Crystal & Space group & System & Theory & Result \\
\hline
Hg$_3$In$_2$Se$_6$ & R3 & - & ML-r²SCAN+rVV10 & ε(0) 16 \\
Cu3Au-type MgPt$_3$ & - & (111)-oriented surface & ML-r²SCAN+rVV10 & work function 4.9 eV \\